Estimates, from a fitted model

ML-estimated unit-cell parameter a [Angstrom]:
Ti₀.₂Hf₀.₈C (Fm-3m, #225) = 4.900
Cs₂HfMg₃F₁₂ (R-3m, #166) = 6.49
CeN₄O₁₂ (P4₂/n, #86) = 10.00
Re₀.₉₈W₀.₀₂B₂ (P6₃/mmc, #194) = 2.901
LaCo₀.₉SbIr₀.₁ (F-43m, #216) = 7.24
PrMg3As3 (P63/mmc) = 4.405
GdCoTeO₆ (P-31c, #163) = 5.029
Ba₃GaSe₄I (I4/mcm, #140) = 9.27
Fe2.71Ga0.29O4 (Fd-3m) = 8.33
WSe₀.₇₇Sb₀.₂₃ (P6₃/mmc, #194) = 5.194
Fe₂PdGa (F-43m, #216) = 5.826
ZnBi₂Te₄ (I-4, #82) = 5.653
HfAu₀.₂₇Al₁.₇₃ (P6₃/mmc, #194) = 5.893
Nd₅Ti₆Fe₂ (R-3m, #166) = 6.39
RbCoAlF6 (P42/mnm) = 7.47
CaLaPt (I41md) = 7.78
W₀.₇₄Mo₀.₂₆B₂ (P6₃/mmc, #194) = 3.053
SrMg₂P₂ (P-3m1, #164) = 4.335
Ba2LiNi2H9 (R-3m) = 5.567
PH₅ (P6₃/mmc, #194) = 5.819
Y₁.₇Er₀.₃B₁.₉Mg (P4/mbm, #127) = 6.98
BaSc2Se4 (Fd-3m) = 10.40
KMn3Se2O6F6 (P63mc) = 7.94
Mo₂S₃O₁₂ (R-3, #148) = 8.39